Predictions of a model fitted to DFT (not first-principles results).

hexagonal perovskite Ba$_5$Ta$_4$O$_{15}$, substitutional N on the O site by ML-r2SCAN with HSE06 band edges (remark: further charges may be stable) -> transition level ε(0/-1) measured from the VBM 1.57 eV
CdGeAs$_2$ (space group I$\bar{4}$2d), As monovacancy by ML-r2SCAN+rVV10 with HSE06 band edges (remark: further charges may be stable) -> transition level ε(0/-1) measured from the VBM 0.17 eV
C$_6$H$_6$CdN$_4$ (space group P$\bar{1}$), N monovacancy by ML-HSE06 (remark: further charges may be stable) -> transition level ε(0/-1) measured from the VBM 4.09 eV
Al$_2$TeS$_2$ (space group I4$_1$md), Te-on-Al antisite defect by ML-HSE06 (remark: further charges may be stable) -> transition level ε(0/-1) measured from the VBM 1.49 eV
Hf$_3$Ti$_{10}$Pb$_2$O$_{30}$ (space group R3m), substitutional Nb on the Hf site by ML-r2SCAN with HSE06 band edges (remark: further charges may be stable) -> transition level ε(0/-1) measured from the VBM 3.32 eV
Mg$_4$ZrN$_4$ (space group P$\bar{1}$), substitutional Co on the Mg site by ML-r2SCAN with HSE06 band edges (remark: further charges may be stable) -> transition level ε(0/-1) measured from the VBM 2.40 eV
Tm$_3$B$_5$O$_{12}$ (space group Pmna), substitutional Mg on the Tm site by ML-HSE06 (remark: further charges may be stable; 4f levels left out) -> transition level ε(0/-1) measured from the VBM 0.64 eV
CuAlO2 (space group P63/mmc), Cu on Al's site by ML-HSE06 (remark: further charges may be stable) -> transition level ε(0/-1) measured from the VBM 0.64 eV
HfSnZr$_2$O$_7$ (space group C2), O monovacancy by ML-r2SCAN with HSE06 band edges (remark: further charges may be stable) -> transition level ε(0/-1) measured from the VBM 2.51 eV
MgHfN$_2$ (space group R$\bar{3}$m), substitutional Pt on the Hf site by ML-HSE06 (remark: further charges may be stable) -> transition level ε(0/-1) measured from the VBM 1.41 eV
Sr$_4$Sb$_2$O (space group I4/mmm), substitutional N on the O site by ML-HSE06 (remark: further charges may be stable) -> transition level ε(0/-1) measured from the VBM 0.16 eV
Mg3BN3 (space group P63/mmc), Be on B's site by ML-DD-RSH-CAM (remark: further charges may be stable) -> transition level ε(0/-1) measured from the VBM 1.44 eV
Lu$_3$CuO$_5$ (space group P$\bar{6}$m2), substitutional vanadium on the Cu site by ML-r2SCAN with HSE06 band edges (remark: further charges may be stable) -> transition level ε(0/-1) measured from the VBM 3.01 eV
SnSeS (space group P3m1), Tb on Sn's site by ML-HSE06 (remark: further charges may be stable; 4f levels left out) -> transition level ε(0/-1) measured from the VBM 0.43 eV
KNdS$_2$ (space group R$\bar{3}$m), substitutional N on the S site by ML-r2SCAN+rVV10 with HSE06 band edges (remark: further charges may be stable; 4f levels left out) -> transition level ε(0/-1) measured from the VBM 0.98 eV
BeO (space group P6$_3$mc), H interstitial defect by ML-HSE06 (remark: further charges may be stable) -> transition level ε(0/-1) measured from the VBM 5.67 eV
ScSbSe$_3$ (space group Pnma), Se monovacancy by ML-DD-RSH-CAM (remark: further charges may be stable) -> transition level ε(0/-1) measured from the VBM 1.19 eV
KCaBO3 (space group C2/c), Li on K's site by ML-r2SCAN with HSE06 band edges (remark: further charges may be stable) -> transition level ε(0/-1) measured from the VBM 5.37 eV
ReI3 (space group P21/m), Se on I's site by ML-r2SCAN+rVV10 with HSE06 band edges (remark: further charges may be stable) -> transition level ε(0/-1) measured from the VBM 0.96 eV
BaTiO$_3$ (space group Pm$\bar{3}$m), Ti self-interstitial by ML-r2SCAN with HSE06 band edges (remark: further charges may be stable) -> transition level ε(0/-1) measured from the VBM 3.34 eV
V2O3(SeO4)2 (space group C2/c), Cl on O's site by ML-r2SCAN with HSE06 band edges (remark: further charges may be stable) -> transition level ε(0/-1) measured from the VBM 3.40 eV
KCu$_3$S$_2$ (space group C2/m), Cu-on-S antisite defect by ML-HSE06 (remark: further charges may be stable) -> transition level ε(0/-1) measured from the VBM 1.02 eV
BaAu2SiSe3S (space group P1), Se vacancy by ML-DD-RSH-CAM (remark: further charges may be stable) -> transition level ε(0/-1) measured from the VBM 1.43 eV
CdBeSe$_2$ (space group Pna2$_1$), substitutional Li on the Cd site by ML-r2SCAN with HSE06 band edges (remark: further charges may be stable) -> transition level ε(0/-1) measured from the VBM 0.27 eV